Surrogate-model predictions

Task: estimate the ML-estimated HSE06 result for a complex of an I atom occupying an As site and a Te atom occupying an As site in B3 AlAs.
Answer: binding energy (positive if they attract) (between neutral defects) 0.06 eV

Q: What does ML-estimated HSE06 give for the Cl_O-Al_i pair in rhombohedral perovskite LaAlO3?
A: The binding energy (positive if they attract) (Cl_O(+1) + Al_i(+1) + e⁻ → Cl_O–Al_i(+1)) is 0.15 eV.

Q: What does ML-predicted HSE06 give for a complex of Ga on the Al sublattice and interstitial C at nearest-neighbour separation in wurtzite AlN?
A: The binding energy of the complex formed via Ga_Al(0) + C_i(+2) → Ga_Al–C_i(+2) is 0.21 eV.

Q: What does surrogate HSE06 give for Be on Zr's site next to interstitial Cu in zircon, ZrSiO4?
A: The energy lowering upon pairing, Be_Zr(-2) + Cu_i(+2) → Be_Zr–Cu_i(0) is 3.11 eV.